Surrogate-model predictions

* cubic LiZn(110) on top of orthorhombic MgB7(011): ML-r2SCAN+rVV10 (remark: this method failed a lab check: work of separation) work of separation per unit area 2.64 J m-2
* cubic Ni(100) on top of cubic Lu2Ti2O7(110): ML-r2SCAN+rVV10 (remark: this method failed a lab check: work of separation) work of separation per unit area 1.09 J m-2
* Fm-3m NaI(110) on Fm-3m PbTe(110): ML-r2SCAN+rVV10 work of separation per unit area 0.6 J m-2
* monoclinic ZrS3(001) on top of orthorhombic YF3(010): ML-r2SCAN+rVV10 work of separation per unit area 0.26 J m-2
* hexagonal Co(0001) on top of cubic Li(100): ML-r2SCAN+rVV10 work of separation per unit area 2.15 J m-2
* cubic ZrRh3(100) on top of tetragonal RbN3(001): ML-r2SCAN+rVV10 (remark: this method failed a lab check: work of separation) work of separation per unit area 1.17 J m-2
* Pmmn TaNi3(010) on Cmcm ZrSi2(021): ML-r2SCAN+rVV10 work of separation per unit area 4.52 J m-2
* P63/mmc WB2(10-12) on Pnma PtGe(001): ML-r2SCAN+rVV10 work of separation per unit area 2.58 J m-2
* cubic YMg(110) on top of cubic Ti3AlN(100): ML-r2SCAN+rVV10 work of separation per unit area 2.18 J m-2
* tetragonal V5Si3(101) on top of tetragonal Ir3Si(101): ML-r2SCAN+rVV10 work of separation per unit area 5.13 J m-2
* tetragonal Cs2HgO2(001) on top of cubic BP(100): ML-r2SCAN+rVV10 work of separation per unit area 0.52 J m-2
* orthorhombic LaInO3(100) on top of monoclinic Ca3WO6(010): ML-r2SCAN+rVV10 work of separation per unit area 2.63 J m-2
* cubic Fe3Al(110) on top of tetragonal SrNb4O6(001): ML-r2SCAN+rVV10 work of separation per unit area 1.8 J m-2
* tetragonal Sr2TiO4(001) on top of tetragonal BaWO4(001): ML-r2SCAN+rVV10 work of separation per unit area 0.88 J m-2
* cubic VN(100) on top of cubic NiMnSb(100): ML-r2SCAN+rVV10 work of separation per unit area 3.05 J m-2
* cubic LiAlSi(110) on top of tetragonal AlGaAs2(100) [zincblende (110)]: ML-r2SCAN+rVV10 work of separation per unit area 2.01 J m-2